Machine-learning estimates, not calculations

estimated r²SCAN+rVV10 predicts that a bcc tungsten(100)/barium fluoride (110) stack (remark: this method failed a lab check: work of separation) has a work of separation per unit area of 0.98 J/m^2.

estimated r²SCAN+rVV10 predicts that the interface between rhenium(0001) and CrB-type vanadium monoboride (101) (remark: this method has passed no lab check, and failed one on pairs that react) has an interface separation energy of 4.83 J/m^2.

estimated r²SCAN+rVV10 predicts that a c-BN(110)/Cu3AsS4(010) stack has a work of separation per unit area of 0.45 J/m^2.

estimated r²SCAN+rVV10 predicts that Fm-3m Ir(100) on Cmc21 Rb2S3(110) (remark: this method failed a lab check: work of separation) has a work of separation per unit area of 1.65 J/m^2.

estimated r²SCAN+rVV10 gives a CuRhO2(10-14)/cubic zirconia(110) stack a work of separation per unit area of 1.03 J/m^2.

estimated r²SCAN+rVV10 predicts that R-3m RbSmO2(0001) on R-3m Sb2Te3(0001) has a work of separation per unit area of 0.32 J/m^2.

estimated r²SCAN+rVV10 predicts that P63/mmc Tc(10-10) on P63/mmc Tm(10-10) has a work of separation per unit area of 3.93 J/m^2.

estimated r²SCAN+rVV10 gives a Pt3Ge(112)/yttrium scandate (001) stack (remark: this method failed a lab check: work of separation) a work of separation per unit area of 2 J/m^2.

estimated r²SCAN+rVV10 predicts that a cubic zirconia(110)/yttrium orthoaluminate (001) stack has a work of separation per unit area of 2.09 J/m^2.

estimated r²SCAN+rVV10 predicts that the interface between lead(001) and delafossite-type PtCoO2(11−20) (remark: this method has passed no lab check, and failed one on pairs that react) has an interface separation energy of 1.65 J/m^2.

estimated r²SCAN+rVV10 predicts that I4/mmm ZrAl3(001) on P4/nmm PbClF(001) (remark: this method failed a lab check: work of separation) has a work of separation per unit area of 0.77 J/m^2.

estimated r²SCAN+rVV10 predicts that a lead(111)/YGe3(001) stack has a work of separation per unit area of 1.15 J/m^2.